Approximate values from a learned model for materials that may not exist (not calculations).

With ML-r²SCAN, we obtain for Ga₅Pt₂Sr (space group #71) a bulk modulus B of 86 GPa. With ML-r2SCAN+rVV10, we obtain for Cr₄Te₃SeO₂₄ (space group #15) a bulk modulus B of 45 GPa. Calculations on ZrAgKTe₃ (space group #63) with ML-r²SCAN yield a bulk modulus B of 27 GPa. Calculations on Ga₉In₉Ti₄Ca₂ (space group #123) with ML-r²SCAN yield a bulk modulus B of 70 GPa.